HoBS$_{3}$ is characterized by an ML-estimated modulus of elasticity of 148 GPa.

IrLa$_{2}$B$_{2}$ is characterized by an ML-estimated modulus of elasticity of 96 GPa.

Ni$_{4}$Sb$_{4.01}$Sn$_{7.99}$ is characterized by an ML-estimated modulus of elasticity of 104 GPa.